Surrogate-model predictions

{"formula": "P-31c Ti3O(10-11) on Pnma CoB(001)", "xc": "ML-r2SCAN+rVV10", "W_sep [J/m2]": 5.3}
{"formula": "LaGaO3(100) [Pnma]/SiC(110) [F-43m] interface", "xc": "ML-r2SCAN+rVV10", "W_sep [J/m2]": 3.6}
{"formula": "zinc blende-structured BN(110)/Co(0001) interface", "xc": "ML-r2SCAN+rVV10", "remark": "this method failed its lab check", "W_sep [J/m2]": 2.1}
{"formula": "Ba2ZrS4(001) [I4/mmm]/ZnO2H2(001) [P2_12_12_1] interface", "xc": "ML-r2SCAN+rVV10", "W_sep [J/m2]": 1.3}
{"formula": "Pnma Pd3B(001) on R-3m Sr3V2O8(01-12)", "xc": "ML-r2SCAN+rVV10", "remark": "this method failed a lab check: work of separation", "W_sep [J/m2]": 1.2}
{"formula": "ZrMo2(110) [Fd-3m]/Si2N2O(100) [Cmc2_1] interface", "xc": "ML-r2SCAN+rVV10", "remark": "this method failed a lab check: work of separation", "W_sep [J/m2]": 3.7}
{"formula": "I4/mmm Pa(110) on Fd-3m ZrMo2(111)", "xc": "ML-r2SCAN+rVV10", "W_sep [J/m2]": 5.1}
{"formula": "C2/m NbSb2(10-1) on P-31m Ta2N(0001)", "xc": "ML-r2SCAN+rVV10", "W_sep [J/m2]": 2.7}
{"formula": "P-6m2 ZrTe(10-10) on Pm-3n Nb3Te(100)", "xc": "ML-r2SCAN+rVV10", "W_sep [J/m2]": 1.9}
{"formula": "Te(10-10) [P3_121]/PrOI(001) [P4/nmm] interface", "xc": "ML-r2SCAN+rVV10", "W_sep [J/m2]": 0.2}
{"formula": "R-3m PdCoO2(01-12) on P63/mcm Y5Si3(10-10)", "xc": "ML-r2SCAN+rVV10", "W_sep [J/m2]": 3.4}
{"formula": "YbPd(110) [Pm-3m]/ThIr5(11-21) [P6/mmm] interface", "xc": "ML-r2SCAN+rVV10", "W_sep [J/m2]": 3}
{"formula": "Ti(10-11) [P6_3/mmc]/LuMg(111) [Pm-3m] interface", "xc": "ML-r2SCAN+rVV10", "W_sep [J/m2]": 2.8}
{"formula": "Im-3m Cr(111) on P63/mmc NiAs(10-11)", "xc": "ML-r2SCAN+rVV10", "W_sep [J/m2]": 4}
{"formula": "Ni3Si(110) [Pm-3m]/BaS(100) [Fm-3m] interface", "xc": "ML-r2SCAN+rVV10", "remark": "this method failed a lab check: work of separation", "W_sep [J/m2]": 1.5}
{"formula": "TiN(100) [Fm-3m]/Na(100) [Im-3m] interface", "xc": "ML-r2SCAN+rVV10", "W_sep [J/m2]": 0.6}
{"formula": "ScB12(110) [Fm-3m]/YH2(110) [Fm-3m] interface", "xc": "ML-r2SCAN+rVV10", "W_sep [J/m2]": 3.4}
{"formula": "Nb3Te(110) [Pm-3n]/ScPt(110) [Pm-3m] interface", "xc": "ML-r2SCAN+rVV10", "W_sep [J/m2]": 3.3}
{"formula": "Na(110) [Im-3m]/InTaO4(110) [P2/c] interface", "xc": "ML-r2SCAN+rVV10", "remark": "this method failed a lab check: work of separation", "W_sep [J/m2]": 2.1}
{"formula": "K3P(10-10) [P6_3/mmc]/AlGaN2(100) [Pmc2_1] [wurtzite (11-20)] interface", "xc": "ML-r2SCAN+rVV10", "W_sep [J/m2]": 0.7}
{"formula": "KO(110) [Cmce]/Ag2O(110) [Pn-3m] interface", "xc": "ML-r2SCAN+rVV10", "W_sep [J/m2]": 1.1}
{"formula": "WC(10-10) [P-6m2]/CoB(110) [Pnma] interface", "xc": "ML-r2SCAN+rVV10", "W_sep [J/m2]": 4.5}
{"formula": "YMg(110) [Pm-3m]/ScAuSn(100) [F-43m] interface", "xc": "ML-r2SCAN+rVV10", "remark": "this method failed a lab check: work of separation", "W_sep [J/m2]": 2.1}
{"formula": "InN(10-10) [P6_3mc]/NaN3(01-12) [R-3m] interface", "xc": "ML-r2SCAN+rVV10", "W_sep [J/m2]": 1}
{"formula": "MoO2(101) [P4_2/mnm]/Fe(110) [Im-3m] interface", "xc": "ML-r2SCAN+rVV10", "W_sep [J/m2]": 2.8}
{"formula": "P63/mmc Zr(10-10) on Im-3m Mo(110)", "xc": "ML-r2SCAN+rVV10", "W_sep [J/m2]": 4.6}
{"formula": "GdGaO3(100) [Pnma]/GeTe(11-20) [R3m] interface", "xc": "ML-r2SCAN+rVV10", "W_sep [J/m2]": 0.5}
{"formula": "MoSi2(110) [I4/mmm]/Hf2S(0001) [P6_3/mmc] interface", "xc": "ML-r2SCAN+rVV10", "W_sep [J/m2]": 4.1}
{"formula": "P42/mnm TaO2(100) on Pnma Ca2SiO4(100)", "xc": "ML-r2SCAN+rVV10", "remark": "this method failed a lab check: work of separation", "W_sep [J/m2]": 1.6}
{"formula": "Ru(10-10) [P6_3/mmc]/MoSi2(101) [I4/mmm] interface", "xc": "ML-r2SCAN+rVV10", "W_sep [J/m2]": 5.2}
{"formula": "Nb2O5(100) [C2/c]/Ca3V2O8(100) [C2/m] interface", "xc": "ML-r2SCAN+rVV10", "W_sep [J/m2]": 1}
{"formula": "BiInO3(110) [Pna2_1]/CoCr2O4(100) [Fd-3m] interface", "xc": "ML-r2SCAN+rVV10", "W_sep [J/m2]": 1.4}